Estimates for ideal, clean interfaces

{"formula": "SrZrN2 (10-14) grown on NaRhO2 (10-14)", "xc": "ML-predicted r²SCAN+rVV10", "interface separation energy [J/m2]": 1.14}
{"formula": "Zr3Te (110) grown on ThO2 (110)", "xc": "ML-predicted r²SCAN+rVV10", "remark": "this method failed a lab check: work of separation", "interface separation energy [J/m2]": 1.81}
{"formula": "TaN (10-10) (P-62m) grown on cubic ZrO2 (110)", "xc": "ML-predicted r²SCAN+rVV10", "remark": "this method failed a lab check: work of separation", "interface separation energy [J/m2]": 3.38}
{"formula": "Ce(001) on B-ended ZrB2(0001) (aluminium diboride structure)", "xc": "ML-predicted r²SCAN+rVV10", "remark": "this method has passed no lab check, and failed one on pairs that react", "work of interfacial separation per unit area [J/m2]": 5.17}